Estimated by a model fitted to DFT

ML-HSE06 predicts that the nearest-neighbour pair of F on the C sublattice and an interstitial Cu atom in 4H-SiC (P63mc) has a binding energy for F_C(+1) + Cu_i(+1) → F_C–Cu_i(+2) of 0.8 eV. ML-HSE06 gives the S_C-Te_C pair in diamond (remark: shallow levels aren't counted) a transition level for +2/+1 relative to the VBM of 2.08 eV. ML-HSE06 predicts that La at a site normally held by Si next to substitutional W on the Si site in zircon, ZrSiO4 has a binding energy (positive if they attract) (between neutral defects) of 3.34 eV. ML-HSE06 predicts that an interstitial Be atom immediately neighbouring one Cl atom in place of a host N atom in wurtzite GaN has a binding energy (positive if they attract) (between neutral defects) of 0.58 eV. ML-estimated HSE06 predicts that a complex of In replacing a Hf atom and substitutional S on the O sublattice in HfO2 (Pca21) has a binding energy (positive if they attract) (In_Hf(-1) + S_O(-1) → In_Hf–S_O(-2)) of 0.43 eV. surrogate r2SCAN gives I atom at an interstitial site in charge state +3 in Al2O3 (θ-phase) a rate-limiting migration barrier of 1.19 eV. ML-predicted r2SCAN predicts that Mo migration by the interstitial mechanism in GeO2 (P3121) (α-quartz, charge +2) has a migration barrier of 1.34 eV. ML-estimated r2SCAN predicts that Y_B bound to a nearest-neighbour B vacancy [-1] in BAs (zinc-blende) has a migration barrier of 3.93 eV. ML-HSE06 predicts that N occupying one O site in the first coordination shell of substitutional Sc on the Si site in sinoite (Si2N2O) has a binding energy (attraction positive) for N_O(-1) + Sc_Si(-1) → N_O–Sc_Si(-2) of -1.34 eV. ML-predicted hybrid DFT (HSE06) gives a complex of a substitutional tellurium impurity and vanadium at an interstitial site in diamond-cubic Ge (remark: shallow levels aren't counted) a trap level E_t − E_v (+/2+) of 0.38 eV. ML-predicted HSE06 predicts that a complex of the Ga-on-La substitution and one K atom in an interstitial position at nearest-neighbour separation in A-La2O3 has a binding energy at E_F = the conduction band's bottom of 0.52 eV. surrogate HSE06 predicts that a vacancy of O next to interstitial N in Cu2O (Pn-3m) (remark: shallow levels aren't counted) has a 0/-1 level, VBM-referenced of 1.1 eV.